Formula  Symmetry  Method  Remark  Result
1L-SnS/Al(111) interface  -  ML-r²SCAN+rVV10  -  ideal work of separation (unrelaxed) 0.54 J/m^2
P21/c La2SiO5(100) contacted by I4/mcm CuAl2(110)  -  ML-r²SCAN+rVV10 with HSE06 band edges  this method failed a lab check  n-type Schottky barrier 1.79 eV
Pnnm In4Se3(010)/R-3c RhF3(10-14)  -  ML-r²SCAN+rVV10  this method failed a lab check  interface separation energy 1.88 J/m^2
Pm-3m Cu3Au(100)/Pm-3m LaB6(111)  -  ML-r²SCAN+rVV10  this method failed a lab check  interface separation energy 2.38 J/m^2
AuSiP  R3m  ML-r²SCAN  -  effective mass (holes) 0.37 m₀
Ge/In0.1875Ga0.8125As interface, coherently strained to (001)-oriented Ge  -  ML-HSE06 + SOC  this method failed a lab check  conduction band offset ΔE_c (positive if lower in Ge) -0.19 eV
R-3m RbSmSe2(10-14)/Fddd RuGa2(010)  -  ML-r²SCAN+rVV10  this method failed a lab check  interface separation energy 0.98 J/m^2
F-43m CdS(111)B/Fm-3m PbSe(111) stack  -  ML-r²SCAN+rVV10 with HSE06 band edges  -  valence band offset ΔE_v (positive if lower in PbSe) -1.48 eV